Neither calculated nor measured, every value below is a machine-learned model's estimate of what the named method would find. Some random noise has been added.

The association energy (energy released on pairing, with all species neutral) obtained with ML-predicted HSE06 for an extra F atom between lattice sites and a substitutional Ba atom side by side in Ge (Fd-3m) is 1.7 eV.
Note on Au at an interstitial site as a nearest neighbour of Mg substituting for Ge in SiGe: neutral-pair binding energy with ML-predicted HSE06 is 3.1 eV.
The ML-predicted HSE06 value of the defect-pair binding energy for an extra Ru atom between lattice sites adjacent to substitutional Ba on the Si site in SiGe (F-43m) (remark: all defects neutral) is 2.7 eV.
Next is an interface holding an amount of H equivalent to 0.15 ML between Ni(001) and TiO2-ended cubic perovskite-type SrTiO3(001) (remark: this method failed a lab check: a work of adhesion's change between two substrates), where ML-predicted r2SCAN+rVV10 puts the relaxed work of separation at 1.57 J/m2.
For the defect binding energy (pair and separate parts all uncharged, positive means bound) for Au occupying one Si site in the first coordination shell of interstitial O in silicon, the ML-predicted HSE06 value is 0.4 eV.
In the case of Co at an interstitial site sitting between the La film and the Si(110) surface (remark: an idealized interface), the dopant segregation energy (best interface site relative to the semiconductor interior, negative if the interface is preferred) from ML-predicted r2SCAN is -2.38 eV.
The entry for substitutional Si on the O site with a single Ni interstitial as its nearest neighbour in La2O3 (P-3m1) records the ML-predicted HSE06 defect-pair binding energy (all species neutral, positive for attraction) as 4.2 eV.
Using ML-predicted HSE06, we find that the association energy (energy released on pairing, with all species neutral) for a vacancy on the O sublattice paired with one B atom in place of a host Sc atom at nearest-neighbour distance in Sc2O3 (Ia-3) is 1.1 eV.
For the Pt3Sn(111)/Y2Si2O7(110) (thortveitite structure) interface after the addition of 0.88 ML of H (remark: this method failed a lab check: a work of adhesion's change between two substrates), the separation energy per unit area (after relaxation, impurity kept on the side that minimizes the energy) expected from ML-predicted r2SCAN+rVV10 is 0.9 J/m².
Result for the In(101)/FeB-type HfSi(111) interface after the addition of 2.1e14 atoms/cm² of Cl (remark: not checked against measurements), ML-predicted r2SCAN level, work of separation (relaxed separated slabs minus the joined interface, per unit area, with the impurity on its preferred side): about 0.8 J/m².
Going by ML-predicted r2SCAN+rVV10, the work of separation (relaxed, with the impurity staying on whichever surface gives the lower energy) for Sn(100) on Co-ended CoSi(111) (FeSi structure) with 9.0 atoms/nm² of Al where the two meet (remark: this method has passed no lab check, and failed one on pairs that react) should be 1.4 J/m2.
The ML-predicted r2SCAN result for the relaxed work of separation (impurity left on the energetically preferred surface) of Nb(110) deposited over H at an areal density of 4.2 nm^-2 on TiO2-ended cubic perovskite-type BaTiO3(001) (remark: not checked against measurements) is 2.5 J/m².
The ML-predicted r2SCAN value of the relaxed separation work for an overlayer of NiAl(110) on MnP-type NiSi(111) with N impurities at 9.7e14 cm⁻² at the buried interface (remark: not checked against measurements) is about 2.0 J/m2.
ML-predicted r2SCAN segregation energy (dopant energy at the best interface site minus that inside the semiconductor) for one P atom in place of a host Si atom located at the Si(111)/Sn (white tin) boundary (remark: an idealized interface): -1.2 eV.
If you need the pair dissociation energy (energy needed to split the neutral pair into isolated neutral defects) for the W_i defect as a nearest neighbour of one La atom in place of a host Ti atom in TiO2 (P42/mnm), ML-predicted HSE06 gives 3.8 eV.
